Surrogate-model predictions

ML-estimated r²SCAN+rVV10 gives Ir<sub>2</sub>Si(001) with a TiO(20-1) overlayer a work of separation of 3.4 J/m^2. ML-estimated r²SCAN+rVV10 gives Zr<sub>3</sub>O(0001) with an YAg(111) overlayer a work of separation of 2.8 J/m^2. ML-estimated r²SCAN+rVV10 predicts that Pd<sub>3</sub>Sn(111) with a HfB<sub>2</sub>(0001) overlayer has a work of separation of 4.4 J/m^2. ML-estimated r²SCAN+rVV10 gives a Rh(001)/LiTaO<sub>3</sub>(11−20) (lithium niobate structure) stack (remark: this method failed a lab check: a work of adhesion's change between two substrates) a work of separation of 1.7 J/m^2. ML-estimated r²SCAN+rVV10 gives PdCoO<sub>2</sub>(0001) with a Pt<sub>2</sub>Ge(11-21) overlayer a work of separation of 4.1 J/m^2. ML-estimated r²SCAN+rVV10 predicts that CrB<sub>4</sub>(100) with a Rh<sub>2</sub>P(111) overlayer has a work of separation of 3.9 J/m^2. ML-estimated r²SCAN+rVV10 gives a Rh(001)/Si-ended W<sub>5</sub>Si<sub>3</sub>(110) (W5Si3 structure) stack (remark: this method has passed no lab check, and failed one on pairs that react) a work of separation of 4.9 J/m^2. ML-estimated r²SCAN+rVV10 predicts that LaOF(101) with a Fe<sub>3</sub>Si(111) overlayer (remark: this method failed a lab check: work of separation) has a work of separation of 1.7 J/m^2. ML-estimated r²SCAN+rVV10 predicts that Gd<sub>3</sub>BiO<sub>3</sub>(100) with a Ge(100) overlayer has a work of separation of 1.5 J/m^2. ML-estimated r²SCAN+rVV10 predicts that Pnma HfSi(210) on I41md NbAs(001) has a work of separation of 3.6 J/m^2. ML-estimated r²SCAN+rVV10 predicts that BaPdS<sub>2</sub>(110) with a NbAs(101) overlayer (remark: this method failed a lab check: work of separation) has a work of separation of 0.8 J/m^2. ML-estimated r²SCAN+rVV10 gives Ba<sub>3</sub>As<sub>2</sub>O<sub>8</sub>(0001) with a Ta<sub>2</sub>O<sub>5</sub>(100) overlayer a work of separation of 0.6 J/m^2. ML-estimated r²SCAN+rVV10 gives a Hf(0001)/ZrC(110) (rock salt structure) stack (remark: this method has passed no lab check, and failed one on pairs that react) a work of separation of 4.5 J/m^2. ML-estimated r²SCAN+rVV10 gives a NiAl(110)/C(0001) (graphite structure) stack (remark: this method failed its lab check) a work of separation of 0.3 J/m^2. ML-estimated r²SCAN+rVV10 gives BaNb<sub>4</sub>O<sub>6</sub>(001) with a LaS(100) overlayer a work of separation of 2.3 J/m^2. ML-estimated r²SCAN+rVV10 gives P42/mnm IrO2(100) on P63/mmc CuS(0001) a work of separation of 1.5 J/m^2.